Estimates, from a fitted model

For each compound: ML-estimated Debye temperature [kelvins]; ML-estimated melting temperature [K]; ML-estimated bulk modulus [GPa]; ML-estimated total thermal conductivity [W/mK]
MgSnSr2, 230 1247 30.8 1.06
F4HfV2 (space group I4/mmm, no. 139), 337 1450 92 3.50
N1.5Si0.5, 741 962 85 33.9
Sr5V5O14, 577 2325 183 21.6
Se2Te, 160 628 19.2 1.59
Fe0.5Cr0.5N2, 613 1359 128 16.3
Sb2Se0.5S2.5, 208 817 28.4 1.03
Ir2MgP2, 297 1683 163 5.3
CuO3W, 344 1338 115 2.93
Y5As1.22Ga1.78, 301 1728 67 1.44
Hf13Sc3MoN16, 475 3237 254 28.5
Au2.76Ti0.24Bi4Ce3, 179 1371 73 1.00
Zr0.24Mo0.76, 389 2399 208 70
HoSnRh2, 290 1946 154 30.9
Ni2Sn6Zr3 (space group Pmmn, no. 59), 298 1477 111 13.1
Ga2LaPt, 253 1539 101 13.3